Surrogate-model predictions

Calculations on the YGa2(11-20)/LaOF(100) interface with ML-predicted r²SCAN+rVV10 (remark: this method failed a lab check: work of separation) yield an ideal work of separation of 1.02 J/m². Calculations on the Cu(100)/K2HgO2(110) interface with ML-predicted r²SCAN+rVV10 (remark: this method failed a lab check: work of separation) yield an ideal work of separation of 0.89 J/m². With ML-predicted r²SCAN+rVV10, we obtain for the trigonal SiO2(01-11)/RuSi(110) interface an ideal work of separation of 1.56 J/m². Calculations on the Zr3Si(110)/ZrW2(110) interface with ML-predicted r²SCAN+rVV10 yield an ideal work of separation of 4.97 J/m². With ML-predicted r²SCAN+rVV10, we obtain for P63/mmc V2GaC(0001) on P41212 SiO2(001) (remark: this method failed a lab check: work of separation) an ideal work of separation of 2.88 J/m². With ML-predicted r²SCAN+rVV10, we obtain for I4/mmm Hf3Te2(001) on Fm-3m Ba2MgWO6(100) (remark: this method failed a lab check: work of separation) an ideal work of separation of 0.4 J/m². Calculations on Co(0001) on Ta2C(0001) (anti-CdI2 structure) with ML-predicted r²SCAN+rVV10 (remark: this method has passed no lab check, and failed one on pairs that react) yield an ideal work of separation of 5.59 J/m². With ML-predicted r²SCAN+rVV10, we obtain for Pm-3m YPt3(100) on P4/mmm CoPt(101) an ideal work of separation of 3.43 J/m². With ML-predicted r²SCAN+rVV10, we obtain for the Pt2B(0001)/CaAg(001) interface an ideal work of separation of 2.92 J/m². Calculations on the AcH2(110)/AgAlO2(10-10) interface with ML-predicted r²SCAN+rVV10 (remark: this method failed a lab check: work of separation) yield an ideal work of separation of 1.57 J/m². Calculations on P-3m1 CaMg2As2(10-11) on P-3m1 BaMg2P2(10-11) with ML-predicted r²SCAN+rVV10 yield an ideal work of separation of 1.09 J/m². Calculations on Fd-3m HfMo2(110) on P-6m2 TaN(10-10) with ML-predicted r²SCAN+rVV10 yield an ideal work of separation of 3.85 J/m². Calculations on the V3Sb(110)/Mo5Ge3(110) interface with ML-predicted r²SCAN+rVV10 yield an ideal work of separation of 5.34 J/m². Calculations on the Nb3Pt(110)/Nb3B4(101) interface with ML-predicted r²SCAN+rVV10 yield an ideal work of separation of 5.4 J/m². With ML-predicted r²SCAN+rVV10, we obtain for the PtSn2(111)/Fe4N(110) interface an ideal work of separation of 2.3 J/m². With ML-predicted r²SCAN+rVV10, we obtain for Pm-3m TiTc(100) on Fd-3m Gd2Ti2O7(100) (remark: this method failed a lab check: work of separation) an ideal work of separation of 1.77 J/m².